Values estimated by a neural network for known or invented materials.

When the Ag(110)/1L-h-BN junction is calculated with ML-r2SCAN+rVV10 with HSE06 band edges (remark: this method failed a lab check), the electron barrier is 2.31 eV.

We ran ML-r2SCAN+rVV10 with HSE06 band edges on the Pd(100)/1L-SnO junction (remark: this method failed a lab check) and found that its electron barrier is 2.08 eV.

When the Bi(011̄2)/1L-SnSe₂ junction is calculated with ML-r2SCAN+rVV10 with HSE06 band edges (remark: this method failed a lab check), the electron barrier is 0.12 eV.

We ran ML-r2SCAN+rVV10 with HSE06 band edges on monolayer SnSe2 on Ru(11-20) (remark: this method failed a lab check) and found that its electron barrier is 0.32 eV.

We ran ML-r2SCAN+rVV10 with HSE06 band edges on the ZrC(100)/1L-MoS₂ junction (remark: this method failed a lab check) and found that its electron barrier is 0.17 eV.

We ran ML-r2SCAN+rVV10 with HSE06 band edges on the TaN(100)/1L-MoSSe (S side down) junction (remark: this method failed a lab check) and found that its electron barrier is 0.42 eV.

When the Tl(0001)/1L-MoSi₂N₄ junction is calculated with ML-r2SCAN+rVV10 with HSE06 band edges (remark: this method failed a lab check), the electron barrier is 0.01 eV.

We ran ML-r2SCAN+rVV10 with HSE06 band edges on the Au(110)/1L-BiOI junction (remark: this method failed a lab check) and found that its electron barrier is -0.40 eV.